At the ML-r²SCAN level, Ca5YSc2Ga14 (C2/m) shows a ρλ of 24.7 ×10⁻¹⁶ Ω m².

At the ML-r²SCAN level, HfMgY2P4 (P2/m) shows a ρλ of 82 ×10⁻¹⁶ Ω m².

According to ML-r²SCAN, Sn3GaZn4Th2 (P-4m2) has a ρλ of 25.5 ×10⁻¹⁶ Ω m².

According to ML-r²SCAN, Au2PtRhSr8 (P2/m) has a ρλ of 44.0 ×10⁻¹⁶ Ω m².

At the ML-r²SCAN level, Cu4Pd2Ca2P5 (I4/mmm) shows a ρλ of 20.7 ×10⁻¹⁶ Ω m².

According to ML-r2SCAN+rVV10, Sc2Mg2Te5 (P4/mmm) has a ρλ of 57.1 ×10⁻¹⁶ Ω m².

At the ML-r²SCAN level, ScY3Ca8Si24 (P-3m1) shows a ρλ of 29.4 ×10⁻¹⁶ Ω m².

According to ML-r²SCAN, Pt16Sc3C3 (P-6m2) has a ρλ of 19.9 ×10⁻¹⁶ Ω m².

According to ML-r²SCAN, Pt3AuFe (Cmcm) has a ρλ of 12.7 ×10⁻¹⁶ Ω m².

At the ML-r²SCAN level, Ir3Al (R-3m) shows a ρλ of 8.8 ×10⁻¹⁶ Ω m².

According to ML-r²SCAN, Ga2PtTm (Cmcm) has a ρλ of 16.7 ×10⁻¹⁶ Ω m².

At the ML-r²SCAN level, SrSc4In2Ga2Ge8As4 (P2/m) shows a ρλ of 34.9 ×10⁻¹⁶ Ω m².